Compound; Method; Remark; Schottky barrier to the conduction band [eV]
BiOI monolayer on an AuIn₂(111) electrode; ML-r2SCAN+rVV10 with HSE06 band edges; this method failed a lab check; -0.44
SnSe monolayer on a Co(0001) electrode; ML-r2SCAN+rVV10 with HSE06 band edges; this method failed a lab check; 0.72